Output of a DFT surrogate for real and hypothetical materials (not calculations):

We ran ML-DFT-r2SCAN on PrIn6S8 (R-3) and found that its elastic constant C12 is 28 GPa.
We ran ML-r²SCAN+rVV10 on Cd3BeS4 (P-43m) (evaluated at temperature T = 300 K) and found that its τ_median of heat-conducting phonons is 51 ps.
We ran ML-DFT-r2SCAN on Rb10Li3Nb5Ag2S20 (P-1) and found that its Debye temperature θD from the average phonon frequency is 341 K.
When Hg3SrN2F2 (Cm) is calculated with ML-DFT-r2SCAN, the largest piezoelectric shear constant d is 16.3 pC/N.